Surrogate-model predictions

ML-estimated HSE06 hybrid DFT gives a Co–N defect pair (Co_i–N_i) in zinc-blende ZnS (#216) a binding energy of the complex (Co_i^{•} + N_i^{•} ⇌ (Co_i-N_i)^{••}, energy released on pairing) of 0.41 eV.